Predictions of a model fitted to DFT (not first-principles results).

According to ML-r²SCAN, Hf3Bi on amorphous ZrO2 with 4.5 O/nm² between them (remark: a learned potential made the glass) has a work of separation with slabs frozen at the interface geometry of 3.7 J m-2.
According to ML-r2SCAN+rVV10, a-Zn22.3Bi8.3W5.2P4O60.2 (remark: a learned potential made the glass) has an elastic modulus (E) of 61 GPa.
At the ML-r²SCAN level, a FeNb electrode on ZrO2, with 2 interfacial O atoms per nm² (remark: a learned potential made the glass) shows a work of separation with slabs frozen at the interface geometry of 3.4 J m-2.
According to an ML model of a dielectric-dependent hybrid+SOC, the junction between β-In0.5Al0.5GaO3 and β-Ga1.5Al0.5O3 (substrate: β-In0.25Ga1.75O3(010)) (remark: this method failed a lab check) has a ΔE_v (first layer relative to the second layer) of 0.1 eV.
According to ML-r²SCAN, monoclinic Ca2Ir2P [C2/c, #15] has a modulus of rigidity of 43 GPa.
At the ML-r2SCAN+rVV10 level, monoclinic Mg4(As2S6)3 (001) [C2/m, #12] (from the bulk band edges) shows a VBM depth below vacuum of 6.4 eV.
According to ML-r2SCAN+rVV10 with HSE06 band edges, BaAu2O4(101) (I41/a) grown on BaMg2Bi2(0001) (P-3m1) has a ΔE_v (film relative to the substrate) of -2.3 eV.
According to ML-r2SCAN+rVV10 with HSE06 band edges, the Ho(10-10) (P63/mmc)/Hg3S2Cl2(100) (I213) interface (remark: this method failed a lab check; 4f levels left out) has an n-type barrier height of 0.4 eV.